Machine-learning estimates, not calculations

ML-r2SCAN+rVV10 gives P6/mmm TaB2(10-11) on Cmc21 MoP2(021) a separation work of 2.1 J m⁻². ML-r2SCAN+rVV10 predicts that Pm-3m Cu3Au(110) on Im-3m Mo(100) has a separation work of 4 J m⁻². ML-r2SCAN+rVV10 predicts that the KTaO3 (110)–Be (0001) interface (remark: this method failed a lab check: a work of adhesion's change between two substrates) has an ideal work of separation (W_sep) of 1 J m⁻². ML-r2SCAN+rVV10 predicts that monoclinic Ni3Sn4 (001) on a cubic Ag3PO4 (100) substrate (remark: this method failed a lab check: work of separation) has a separation work of 1.6 J m⁻². ML-r2SCAN+rVV10 predicts that P63/mmc CuS(0001) on I4/mmm Rb2HgO2(101) (remark: this method failed a lab check: work of separation) has a separation work of 0.7 J m⁻². ML-r2SCAN+rVV10 gives fcc Au (100) on a rutile CoF2 (110) substrate (remark: this method failed a lab check: work of separation) a separation work of 0.7 J m⁻². ML-r2SCAN+rVV10 gives P63/mmc Mg(10-11) on P4/mmm TiAl(001) a separation work of 2.7 J m⁻². ML-r2SCAN+rVV10 predicts that fcc Pt (100) on an orthorhombic SrN6 (001) substrate (remark: this method failed a lab check: work of separation) has a separation work of 1 J m⁻². ML-r2SCAN+rVV10 predicts that trigonal CaMg2N2 (0001) on a monoclinic Bi2O3 (010) substrate has a separation work of 0.6 J m⁻². ML-r2SCAN+rVV10 predicts that the S-terminated Ti2SC (0001)–La (001) interface (remark: this method has passed no lab check, and failed one on pairs that react) has an ideal work of separation (W_sep) of 2.8 J m⁻². ML-r2SCAN+rVV10 gives cubic Nb3Sn (100) on a cubic Fe (100) substrate a separation work of 3.7 J m⁻². ML-r2SCAN+rVV10 predicts that cubic Ti2C (110) on a pyrite-type PtAs2 (100) substrate (remark: this method failed a lab check: work of separation) has a separation work of 3.9 J m⁻². ML-r2SCAN+rVV10 gives P-6m2 ZrTe(11-20) on Fm-3m Rh2P(100) a separation work of 3.3 J m⁻². ML-r2SCAN+rVV10 gives cubic Laves phase PrPt2 (100) on an orthorhombic SrSnO3 (010) substrate (remark: this method failed a lab check: work of separation) a separation work of 3.4 J m⁻². ML-r2SCAN+rVV10 predicts that trigonal La2O3 (0001) on a cubic BAs (111)B substrate has a separation work of 1.3 J m⁻². ML-r2SCAN+rVV10 gives R-3c InF3(01-12) on P63/mmc MgMoN2(10-10) a separation work of 1.6 J m⁻². ML-r2SCAN+rVV10 gives P-43m Cu3TaSe4(100) on Pbca ZnSb(100) a separation work of 0.5 J m⁻². ML-r2SCAN+rVV10 gives monoclinic NbTe2 (20-1) on a cubic ZrO2 (111) substrate (remark: this method failed a lab check: work of separation) a separation work of 0.4 J m⁻². ML-r2SCAN+rVV10 predicts that cubic Nb3Sn (110) on an antiperovskite Na3OCl (110) substrate (remark: this method failed a lab check: work of separation) has a separation work of 1.6 J m⁻². ML-r2SCAN+rVV10 predicts that orthorhombic PdGe (101) on a CsCl-type HoHg (111) substrate has a separation work of 2.7 J m⁻². ML-r2SCAN+rVV10 gives Fm-3m Ag(111) on P63/mmc WS2(0001) (remark: this method failed a lab check: work of separation) a separation work of 0.7 J m⁻². ML-r2SCAN+rVV10 gives Im-3m K(111) on P63/mmc Hf(0001) a separation work of 1 J m⁻². ML-r2SCAN+rVV10 gives Im-3m Li(100) on Fm-3m Cu(110) a separation work of 2.2 J m⁻². ML-r2SCAN+rVV10 predicts that hexagonal Cd (0001) on a NiAs-type RhTe (10-10) substrate has a separation work of 1 J m⁻².